The numbers that follow are not calculations or measurements: all are machine-learned estimates of what the specified method would give. Some random noise has been added.

If you need the segregation energy (dopant energy at the best interface site minus that inside the semiconductor) for the Ga-on-Si substitution at the buried interface of ErS-covered SiGe(110) (remark: an idealized interface), ML-estimated r2SCAN gives -0.7 eV.
For an interface holding F impurities at 1.2e15 cm⁻² between Ag(111) and Zr-ended CaZrO3(010) (orthorhombic perovskite structure) (remark: not checked against measurements), the work of separation expected from ML-estimated r2SCAN is about 1.1 J/m².
According to ML-estimated r2SCAN, the interface segregation energy (referenced to the dopant inside the semiconductor, negative if the best interface site attracts it) for Zn on Si(111) with a substitutional P atom at the interface (remark: an idealized interface) equals -1.1 eV.
With exchange and correlation described by ML-estimated HSE06, the sequential binding energy (energy with which the preformed neutral cluster holds one further neutral interstitial) for one Hf atom in an interstitial position added to a single InV defect in Si is 2.7 eV.
Within the ML-estimated HSE06 approximation, the pairwise binding energy for a vacancy on the Ga sublattice in the first coordination shell of the Cd_Ga substitutional defect in Ga2O3 (remark: all defects neutral) takes the value about -0.06 eV.
Here the segregation energy for the Hf_i defect at the interface that SiGe(110) forms with ScIr2 (remark: an idealized interface) is given by ML-estimated r2SCAN as about -2.9 eV.
If you need the relaxed work of separation for Au(001) on spinel-type MgGa2O4(001) with F at a dose of 2.9e14 cm^-2 between them (remark: this method failed a lab check: a work of adhesion's change between two substrates), ML-estimated r2SCAN+rVV10 gives about 0.9 J/m².
The ML-estimated HSE06 functional places the neutral complex binding energy for Pt on the La sublattice immediately neighbouring a vacancy on the La sublattice in hexagonal La2O3 at -0.67 eV.
The ML-estimated r2SCAN prediction for the best-site segregation energy of Cu at an interstitial site sitting between the Ta (bcc) film and the Ge(001) surface (remark: an idealized interface) is -1.2 eV.
Checked the ML-estimated r2SCAN dopant segregation energy for a substitutional As atom at the interface that Ge(110) forms with NiSi (MnP type) (remark: an idealized interface) and got about -1.1 eV.
Evaluating the segregation energy per dopant atom for the W_i defect at the interface of CoAl (CsCl type) on Si(001) (remark: an idealized interface) with ML-estimated r2SCAN gives -2.9 eV.
Using ML-estimated HSE06, we find that the neutral binding energy (referenced to the two isolated neutral defects, positive if pairing is favoured) for an interstitial Ni atom adjacent to Ta at a site normally held by Si in silicon is 2.7 eV.
